Calculated results with some random noise added

2H-aluminum nitride, C$_\text{N}$–Si$_\text{Al}$ pair by approximate HSE → association energy (C$_\text{N}^{+}$ + Si$_\text{Al}^{+}$ ⇌ (C$_\text{N}$–Si$_\text{Al}$)$^{2+}$, isolated defects minus complex) -0.02 eV
orthorhombic hafnium oxide (HfO$_{2}$) (Pca2$_{1}$), N$_\text{O}$–Si$_\text{Hf}$ pair by approximate HSE (remark: N_O–Si_Hf(+5) has rearranged away from the named sites; N_O–Si_Hf(+5) may not be converged; the host may rearrange around N_O(+5); N_O(+5) may not be converged) → association energy (N$_\text{O}^{5+}$ + Si$_\text{Hf}^{0}$ ⇌ (N$_\text{O}$–Si$_\text{Hf}$)$^{5+}$, isolated defects minus complex) 3.32 eV
B3 aluminum arsenide, Si$_\text{Al}$–V$_\text{As}$ pair by approximate HSE (remark: Si_Al–v_As can rearrange into a lower defect) → (2+/0) charge transition level above the VBM 0.4 eV
alpha-quartz silica, Al$_\text{Si}$–F$_\text{i}$ pair by approximate HSE (remark: Al_Si–F_i(0) can rearrange into a lower defect; Al_Si–F_i can rearrange into a lower defect; F_i can rearrange into a lower defect) → association energy (neutral pair from neutral constituents, isolated defects minus complex) 1.15 eV
4H-silicon carbide (P6$_{3}$mc), H$_\text{i}$–H$_\text{i}$ pair by approximate HSE → (2+/0) charge transition level below the CBM 2.18 eV
beta-gallium oxide, N$_\text{O}$–Si$_\text{Ga}$ pair by approximate HSE → (+/0) charge transition level above the VBM 2.08 eV
zinc-blende Si$_{0.5}$Ge$_{0.5}$, V$_\text{Ge}$, an ordered alloy by approximate HSE (remark: v_Ge(+1) can rearrange into a lower defect; v_Ge(0) can rearrange into a lower defect; at or just beyond a band edge in HSE06) → (+/0) charge transition level above the VBM -0.07 eV
α-gallium nitride, C$_\text{Ga}$–Ca$_\text{Ga}$ pair by approximate HSE → association energy (C$_\text{Ga}^{+}$ + Ca$_\text{Ga}^{0}$ ⇌ (C$_\text{Ga}$–Ca$_\text{Ga}$)$^{+}$, isolated defects minus complex) 2.05 eV